Task: estimate the ML-r2SCAN meta-GGA result for lutetium scandium aluminum oxide (LuScAl2O6) (Pmc21).
Answer: estimated bandgap 5.39 eV